ML-r2SCAN gives AgCu$_{7}$F$_{12}$ (Im-3, no. 204) a reflectance at 550 nm of 8.5 %.

ML-r2SCAN predicts that MnPt$_{6}$Au (P4/mmm, no. 123) has a reflectance at 550 nm of 66.7 %.